According to ML-r²SCAN, Sn3Zn6Ba2 (P-62m) has a rms Fermi velocity of 5.21 ×10⁵ m/s. At the ML-r²SCAN level, W5Mo4Ni (P4/mmm) shows a resistivity times mean free path along best axis of 10.4 ×10⁻¹⁶ Ω m². According to ML-r²SCAN+rVV10, RhMn2S6 (C2/m) has a lowest plasma frequency of 1.16 eV. According to ML-r²SCAN + SOC, CuCsICl (Pm-3m) has a valence spin splitting coefficient α of 0.0000 eV Å. At the ML-r²SCAN+U level, MnSnVO6 (P42nm) shows a hole mass (along c) of 5.2 m_e. At the ML-r²SCAN level, EuZrPb2 (Cmcm) (remark: probably metallic, and in good metals electrons carry most of the heat) shows a minimum lattice thermal conductivity of 0.393 W/(m K). According to ML-r²SCAN, In3Ba2Ge5 (P-4m2) has an interband ε2 (3 eV) of 17.0. At the ML-r²SCAN level, Sn3Al2Ca3 (Pnma) shows a formation energy with spin-orbit coupling of -0.56 eV/atom. According to ML-r²SCAN, Pt12IrMg7 (I4/mmm) has a states at Fermi level of 0.505 per eV per atom. According to ML-r²SCAN, ordered Cs0.5Na0.5VO3 (C2/c) has a vibrational free energy (50 K) of 65.4 meV/atom. At the ML-r²SCAN level, Sn2H3I (P-3m1) shows a highest phonon frequency of 2075 cm-1. At the ML-r²SCAN level, Al15In2Ga4Ag3 (I4/mmm) shows a Young's modulus of 69 GPa.